compound & space group & functional & remark & result \\
\hline
orthorhombic CaZrBr$_{6}$ & Immm, #71 & ML-hybrid DFT (HSE06) & - & ε$_{∞}$ 3.48 \\
Fe4SnSb & P-62m & ML-DFT (r2SCAN) & - & incompressibility 93 GPa \\
Si–Ca–O–N glass (26.4 at.% Si, 18.4 at.% Ca, 23.2 at.% O and 32 at.% N) & - & ML-r²SCAN+rVV10 & a learned potential made the glass & density 2.93 g/cm³ \\
Si–Zr–P–O glass (18.7 at.% Si, 7.1 at.% Zr, 6.5 at.% P and 67.7 at.% O) & - & ML-r²SCAN+rVV10 & a learned potential made the glass & Young's modulus (Y) 65 GPa \\
SiO$_{2}$(01$\bar{1}$1) [P3$_{2}$21] with a BaWO$_{4}$(001) [I4$_{1}$/a] overlayer & - & ML-r²SCAN+rVV10 with HSE06 band edges & - & band offset VBM(film) − VBM(substrate) 0.32 eV \\
cubic Ti$_{7}$TaAg$_{8}$ & Pm$\bar{3}$m, #221 & ML-DFT (r2SCAN) & - & modulus of elasticity in shear 41.0 GPa \\
TaRu(101) [P4/mmm] on top of Te(10$\bar{1}$0) [P3$_{1}$21] & - & ML-r²SCAN+rVV10 with HSE06 band edges & this method failed a lab check & Schottky barrier height for electrons 0.33 eV \\
Fm-3m NaI(100) on P63/mmc MoTe2(0001) & - & ML-r²SCAN+rVV10 with HSE06 band edges & - & band offset VBM(film) − VBM(substrate) -1.06 eV \\
orthorhombic La$_{2}$Au$_{3}$Zn & Fmmm, #69 & ML-DFT (r2SCAN) & - & formation enthalpy -0.81 eV/atom \\
orthorhombic YInGe & Cmcm, #63 & ML-r²SCAN+rVV10 & - & incompressibility 72 GPa \\
monoclinic K$_{3}$NaZr$_{2}$Te$_{6}$ (110) surface & C2/m, #12 & ML-r²SCAN+rVV10 & - & E$_{surf}$ 0.40 J/m² \\
GaSiTe glass (atomic ratio Ga:Si:Te = 39:35:26) & - & an ML model of a learned potential & - & density 4.61 g/cm³ \\
Cs2K4InAg3P4 & Pm & ML-r²SCAN+rVV10 & - & m$_{h}$* 1.86 m0 \\
monoclinic Ca$_{3}$GaSn$_{3}$ (401) surface & C2/m, #12 & ML-DFT (r2SCAN) & - & work function 3.44 eV \\
tetragonal C$_{12}$H$_{25}$Br$_{3}$CuN$_{4}$ & P4$_{2}$/m, #84 & ML-r²SCAN+rVV10 & - & m$_{h}$* 10.9 m0 \\
Ag$_{2}$F(10$\bar{1}$0) [P$\bar{3}$m1]/Ho$_{2}$O$_{3}$(100) [Ia$\bar{3}$] stack & - & ML-r²SCAN+rVV10 & this method failed a lab check & interface separation energy 1.78 J/m² \\